Formula & Space group & System & Method & Remark & Result \\
\hline
TaB/SiGe(110) & - & - & ML-r2SCAN with HSE06 band edges & this method failed a lab check & n-type barrier height 0.63 eV \\
AuAsF6 & Fm-3m, no. 225 & - & ML-HSE06 & - & clamped-ion dielectric permittivity ε(∞) 2.10 \\
ordered Hg0.4Zn0.6O & P-3m1, no. 164 & (01-11)-oriented surface & an ML model of the study of adsorption in HSE06+D4 (starting from r2SCAN+rVV10's structures) & - & adsorption energy E_ads of CO calculated using HSE06 with the D4 dispersion correction -0.57 eV \\
monolayer PdSe2/Mo(111) & - & - & ML-r2SCAN+rVV10 with HSE06 band edges & this method failed a lab check & n-type barrier height 1.29 eV \\
amorphous indium yttrium oxide (In0.86Y0.14O1.5) & - & - & ML-r2SCAN+rVV10 & a learned potential made the glass & modulus of elasticity in tension 109 GPa \\
Sr2TiRuO6 & I4/m, no. 87 & - & ML-PBEsol+U & without LO-TO splitting & highest Γ-point phonon frequency 791 cm^-1 \\
copper & P6_3/mmc, no. 194 & Ca as a dilute alloying solute & ML-r2SCAN & - & heat of solution ΔH_sol from the pure element 1.22 eV \\
junction between Ga0.9375Al0.0625As and Al0.25Ga0.75As0.375P0.625, pseudomorphic on InP(001) & - & - & ML-HSE06 + SOC & this method failed a lab check & conduction band offset ΔE_c (positive if lower in Al0.0625Ga0.9375As) 0.25 eV \\